{"compound": "Ag2YAlO4", "space_group": "P-3m1", "method": "ML-r²SCAN", "remark": "without LO-TO splitting", "ω_max(Γ) [cm⁻¹]": 712}
{"compound": "Mg₃V₂Ga₂SnO₁₃", "space_group": "C2/m", "method": "ML-r²SCAN", "electron band mass [mₑ]": 4.9}
{"compound": "Ge(111) with a Pd₂B overlayer", "method": "ML-r²SCAN with HSE06 band edges", "remark": "this method failed a lab check", "φBn [eV]": 0.63}
{"compound": "gallium-antimony-sulfur glass (40 at.% Ga, 33 at.% Sb and 27 at.% S)", "method": "ML-r²SCAN+rVV10", "remark": "a learned potential made the glass", "mass density (ρ) [g/cc]": 4.95}
{"compound": "ZnO(0001̄) with a Rh₂Si overlayer", "method": "ML-r²SCAN", "interfacial energy [J/m²]": 0.89}
{"compound": "arsenic-antimony-selenium-sulfur glass (22 at.% As, 35 at.% Sb, 11 at.% Se and 32 at.% S)", "method": "ML-r²SCAN+D3", "remark": "a learned potential made the glass", "formation energy E_f [eV per atom]": -0.09}
{"compound": "amorphous B44As18Ga38", "method": "ML-r²SCAN+rVV10", "remark": "a learned potential made the glass", "ΔEf [eV per atom]": 0.03}
{"compound": "Be₂Si₃C₄", "space_group": "P4̄m2", "system": "(201)-oriented surface", "method": "ML-r²SCAN", "surface energy γ [J/m²]": 2.62}
{"compound": "PbIrO₄", "space_group": "P2₁/c", "system": "neutral V_O center, O-rich", "method": "ML-r²SCAN", "formation energy [eV]": 1.78}
{"compound": "Sm₃Al₃Ga", "space_group": "Immm", "method": "ML-r²SCAN", "bulk elastic modulus [GPa]": 67}
{"compound": "CuNb₄Se₈", "space_group": "C2/m", "method": "ML-r²SCAN+rVV10", "estimated bandgap [eV]": 0.00}
{"compound": "Co(0001) on HfO2(110) (polar orthorhombic hafnia structure)", "method": "ML-r²SCAN+rVV10", "remark": "this method failed a lab check", "work of separation [J/m²]": 1.76}